# Values estimated by a neural network (not simulated directly)

[ML-r²SCAN with HSE06 band edges] Ge (110) contacted by TaCr2 (remark: this method failed a lab check): n-type Schottky barrier height = 0.5 eV
[ML-r²SCAN+rVV10 and HSE06] rhombohedral K4Ho3BiTe8 (R-3m, #166): high-frequency relative permittivity = 6.6
[ML-r2SCAN meta-GGA] (101) tetragonal NaCo(CN2)2 surface (I422, #97): IP = 5.1 eV
[ML-r²SCAN with HSE06's shift] a-As-Te-In (35 at.% Te and 28 at.% In, balance As) (remark: a learned potential made the glass; this method failed a lab check): estimated Tauc gap = 0.7 eV
[ML-r²SCAN+rVV10 with HSE06 band edges] Al4Sb3As (P-43m), In on Al's site, in the growth that favours it most (remark: further charges may be stable): midgap formation energy = 0.1 eV
[ML-r2SCAN meta-GGA] (110) cubic ScAl2Ga3Co16 surface (I-43m, #217): O adsorption energy (r2SCAN) = -1.4 eV
[ML-r2SCAN meta-GGA] Si4NiPdRu2 (P-3m1): estimated energy band gap = 0.0 eV
[ML-r²SCAN+rVV10] GeSi4H2I (C2/m): electron effective mass m* = 0.4 m₀
[ML-r2SCAN meta-GGA] hexagonal AtZr4N2S (P-6m2, #187): ħω_p = 3.8 eV
[ML-r²SCAN+rVV10] rhombohedral Sr3LaScS6 (R-3c, #167): hole effective mass = 1.4 m₀
[ML-r²SCAN+rVV10] I23 Bi12SiO20(110) on Fm-3m Tl2PtCl6(111) (remark: this method failed a lab check): ideal work of separation (W_sep) = 0.3 J m⁻²
[ML-r²SCAN+rVV10] a-Te-In-Ga (8 at.% In and 4 at.% Ga, balance Te) (remark: a learned potential made the glass): modulus of elasticity = 21 GPa